Approximate values: calculated results with some random noise added.

The work of separation for Pm-3m FeNi3(110) on Fm-3m ZrO2(110) (remark: this method failed a lab check: work of separation), according to approximate r2SCAN+rVV10, is 3.3 J/m².
The value we adopt for the approximate DFT-HSE06 transition level above valence band (0/-2) of a complex of a F-on-O substitution and a N-on-O substitution in α-quartz silica (remark: F_O–N_O(0) has rearranged away from the named sites) is about 7.42 eV.
For the 2D heterostructure SnS/PtTeS (remark: unreliable, as it has next to no gap), the approximate r2SCAN+rVV10 with HSE06 band edges electron barrier from the lower sheet into the upper is about 1.70 eV.
The migration barrier (in all three dimensions) that approximate DFT-HSE06 assigns to Pd migration by the interstitial mechanism in In2O3 (Ia-3, bixbyite, charge +2, unpaired electrons: 2) (remark: The lowest form's or the saddle's largest moves, in the smaller cell and then in HSE06, add up to over 0.8 Å, so HSE06's value is less sure; If the spin changes on the way, to 0 unpaired electrons, the barrier in r2SCAN could be as low as 1.35 eV; If the spin changes on the way, to 0 unpaired electrons, the barrier in HSE06 could be as low as 1.25 eV) is about 0.70 eV.
System: Te in Au at 700 K; functional: approximate DFT-r2SCAN; free energy of segregation to grain boundaries: -0.48 eV.
Evaluating the binding energy (positive if they attract) (between neutral defects) for a complex of an Y-on-Al substitution and an Al monovacancy in wurtzite aluminum nitride (remark: Y_Al–v_Al can rearrange into a lower defect; v_Al can rearrange into a lower defect) with approximate DFT-HSE06 gives about 0.27 eV.
